Surrogate-model predictions

P4/mmm Sr2Nb5O9(001) on Immm V3B4(112) by ML-estimated r²SCAN+rVV10 -> work of separation 1.72 J/m²
zirconium diselenide (0001) covered by vanadium nitride (100) by ML-estimated r²SCAN+rVV10 (remark: this method failed a lab check: work of separation) -> work of separation 0.7 J/m²
KLaTe2(0001) covered by YRh2(111) by ML-estimated r²SCAN+rVV10 (remark: this method failed a lab check: work of separation) -> work of separation 1.16 J/m²
iridium monosilicide (010) covered by Hf2Ge(112) by ML-estimated r²SCAN+rVV10 -> work of separation 3.74 J/m²
indium(101) covered by iron(II,III) oxide (110) by ML-estimated r²SCAN+rVV10 -> work of separation 0.92 J/m²
I-4 Ni3P(110) on Fd-3m LaNi2(111) by ML-estimated r²SCAN+rVV10 -> work of separation 2.57 J/m²
NbAu2(10-11) covered by V3Sn(110) by ML-estimated r²SCAN+rVV10 -> work of separation 4.35 J/m²
P63/mmc Sr(10-10) on P63mc BeO(10-10) by ML-estimated r²SCAN+rVV10 (remark: this method failed a lab check: work of separation) -> work of separation 0.71 J/m²
calcium iodide (0001) covered by niobium(100) by ML-estimated r²SCAN+rVV10 (remark: this method failed a lab check: work of separation) -> work of separation 0.41 J/m²
Im-3m Mo(100) on Fm-3m Th(100) by ML-estimated r²SCAN+rVV10 -> work of separation 3.79 J/m²
NbBO4(110) covered by hexagonal niobium nitride (10-10) by ML-estimated r²SCAN+rVV10 (remark: this method failed a lab check: work of separation) -> work of separation 0.74 J/m²
Pnma GeS(100) on Cmce P(010) by ML-estimated r²SCAN+rVV10 -> work of separation 0.4 J/m²
rubidium bromide (100) covered by tungsten carbide (11-20) by ML-estimated r²SCAN+rVV10 (remark: this method failed a lab check: work of separation) -> work of separation 0.72 J/m²
silver subfluoride (10-10) covered by YCo5(0001) by ML-estimated r²SCAN+rVV10 -> work of separation 2.56 J/m²
ditantalum silicide (101)/tantalum(110) interface by ML-estimated r²SCAN+rVV10 (remark: this method has passed no lab check, and failed one on pairs that react) -> work of separation 4.43 J/m²
rhombohedral indium monoselenide (0001) covered by NdZn(110) by ML-estimated r²SCAN+rVV10 (remark: this method failed a lab check: work of separation) -> work of separation 1.14 J/m²
hexagonal silicon nitride (10-10) covered by Bi2Al4O9(010) by ML-estimated r²SCAN+rVV10 -> work of separation 2.58 J/m²
hafnium digermanide (010) covered by Pd3S(110) by ML-estimated r²SCAN+rVV10 -> work of separation 3.31 J/m²
yttrium oxide (110) covered by neodymium aluminate (11-20) by ML-estimated r²SCAN+rVV10 -> work of separation 1.77 J/m²
TaRuSb(110) covered by lithium(111) by ML-estimated r²SCAN+rVV10 (remark: this method failed a lab check: work of separation) -> work of separation 2 J/m²
Ta4AlC3(0001) covered by LaRh2(100) by ML-estimated r²SCAN+rVV10 -> work of separation 4.1 J/m²
cadmium telluride (111)A covered by BaMg2As2(0001) by ML-estimated r²SCAN+rVV10 -> work of separation 0.82 J/m²
Co2AlSi2(0001) covered by hexagonal lanthanum(0001) by ML-estimated r²SCAN+rVV10 -> work of separation 3.62 J/m²
lithium(110) covered by cubic tantalum nitride (100) by ML-estimated r²SCAN+rVV10 -> work of separation 1.65 J/m²